# Values estimated by a neural network for possibly hypothetical materials (not calculations)

ML-r2SCAN meta-GGA gives SrMnTbO<sub>6</sub> (P312) a ZPE of 62.5 meV atom⁻¹.

ML-r2SCAN+U gives CaZnFeCl6 (P-31c) a ZPE of 30.4 meV atom⁻¹.

ML-r2SCAN meta-GGA predicts that Sc<sub>2</sub>VO<sub>4</sub>(AsO<sub>4</sub>) (I-4m2) has a ZPE of 76 meV atom⁻¹.

ML-r2SCAN+U gives La<sub>6</sub>Nb<sub>2</sub>V<sub>4</sub>O<sub>21</sub> (I-42m) a ZPE of 61.8 meV atom⁻¹.

ML-r2SCAN meta-GGA gives KGeIO6 (P312) a ZPE of 74.2 meV atom⁻¹.

ML-r2SCAN+U+rVV10 predicts that CeTl<sub>2</sub>NiBr<sub>7</sub> (Cm) has a ZPE of 17.0 meV atom⁻¹.

ML-r2SCAN+rVV10 predicts that ZrAs<sub>2</sub>O<sub>6</sub>F<sub>2</sub> (I-42m) has a ZPE of 74.4 meV atom⁻¹.

ML-r2SCAN meta-GGA predicts that Sr2Cu(OH)6 (Cmm2) has a ZPE of 157 meV atom⁻¹.

ML-r2SCAN meta-GGA predicts that YO<sub>2</sub> (C2/c) has a ZPE of 63.9 meV atom⁻¹.

ML-r2SCAN meta-GGA predicts that Rb<sub>2</sub>Nb<sub>3</sub>F<sub>9</sub> (C2/m) has a ZPE of 46.1 meV atom⁻¹.

ML-r2SCAN meta-GGA predicts that Ca2As2O7 (Fd-3m) has a ZPE of 72.4 meV atom⁻¹.

ML-r2SCAN meta-GGA gives Hf2GeC (P63/mmc) a ZPE of 46.7 meV atom⁻¹.